Formula; Space group; Case; Method; Remark; Result
RbTi2O5; P21/c; -; ML-r2SCAN+U; -; enthalpy of formation -2.86 eV atom⁻¹
amorphous Ti0.4Hf0.32Zr0.28O2; -; -; ML-r2SCAN+rVV10; a learned potential made the glass; Young's modulus 136 GPa
La6Pt5; Immm, #71; neutral Pt vacancy (V_Pt), Pt-rich limit; ML-r²SCAN; -; defect formation energy 2.56 eV
monolayer zirconium disulfide/rhodium ditelluride interface; -; -; ML-r2SCAN+rVV10 with HSE06 band edges; this method failed a lab check; electron injection barrier 0.31 eV
SrNbVSbPO11; P21; -; ML-r²SCAN; -; low-frequency dielectric constant 15.1
PbLa2S4; I-42d, #122; -; ML-r²SCAN; -; electronic dielectric permittivity ε_el (r2SCAN meta-GGA) 8.3
PdSn/silicon(111) interface, with interfacial Ga; -; -; ML-r2SCAN with HSE06 band edges; this method failed a lab check; electron injection barrier 0.68 eV
rhenium(0001) coating on hafnium disilicide (101) (C49 type); -; -; ML-r2SCAN+rVV10; this method failed a lab check; interfacial work of separation 4.05 J m⁻²
amorphous Si54Ni46 oxynitride with 42% N; -; -; ML-r2SCAN+rVV10; a learned potential made the glass; formation energy -1.69 eV atom⁻¹
AgGeP; Cc, #9; -; ML-r2SCAN+rVV10; -; enthalpy of formation 0.02 eV atom⁻¹
amorphous Si69P20Al11 oxide; -; -; ML-r2SCAN+rVV10; a learned potential made the glass; Young's modulus 64 GPa
amorphous aluminum silicon boron oxynitride (Si/(Al+Si+B) = 0.23, B/(Al+Si+B) = 0.17, N/(N+O) = 0.58); -; -; ML-r2SCAN+rVV10; a learned potential made the glass; mass density (ρ) 2.93 g/cm³
TlCuF6; R-3, #148; T = 300 K; ML-r²SCAN; -; isotopically pure lattice thermal conductivity 3.8 W/(m K)
GaSb/In0.25Al0.75Sb on InAs0.5Sb0.5(001); -; -; ML-HSE06 + SOC; this method failed a lab check; VBM of GaSb relative to In0.25Al0.75Sb 0.45 eV
Ta4CuRh; I422, #97; -; ML-r²SCAN; -; plasma frequency ω_p 3.70 eV
cubic lanthanum dihydride (111)/fcc copper(110) junction, coincidence cell 4; -; -; ML-r2SCAN+rVV10; this method failed a lab check; interfacial work of separation 2.06 J m⁻²